Estimated by a model fitted to DFT

| Crystal | Space group | System | Theory | Result |
|---|---|---|---|---|
| CuAu-I ordered InGaAs2 | P-4m2 | 1NN complex of an extra K atom between lattice sites with a single Na atom replacing Ga, an ordered alloy | ML-HSE06 | charge-conserving binding energy for Na_Ga(-2) + K_i(+1) → Na_Ga–K_i(-1) 0.76 eV |
| SiGe, ordered as zinc blende (the real alloy is random) | - | H at a site normally held by Si and a single O interstitial side by side | estimated HSE06 | binding energy (Fermi level at the conduction band's bottom) 0.48 eV |
| silicon | - | C on Si's site next to Fe on Si's site | estimated HSE06 | equilibrium binding energy at mid-gap 0.43 eV |
| zinc-blende ZnTe | - | complex of substitutional W on the Zn sublattice and a C_i interstitial | ML-predicted HSE06 | binding energy associated with W_Zn(0) + C_i(-2) → W_Zn–C_i(-2) 0.75 eV |
| β-Ga2O3 | - | Ti on Ga's site next to Ti on Ga's site | estimated HSE06 | neutral complex dissociation energy 0 eV |
| wurtzite GaN | P63mc | C_Ga-Cu_i pair | estimated HSE06 | binding energy of the pair in charge state +3 0.42 eV |
| α-quartz GeO2 | - | Al on Ge's site next to Mg on Ge's site | ML-HSE06 | energy gain upon Al_Ge(0) + Mg_Ge(0) → Al_Ge–Mg_Ge(0) 1.34 eV |
| monoclinic ZrO2 | P21/c | nearest-neighbour pair of N substituting for O and the B-on-Zr substitution | ML-estimated HSE06 | binding energy (positive if they attract) (B_Zr(-1) + N_O(-1) → B_Zr–N_O(-2)) 0.1 eV |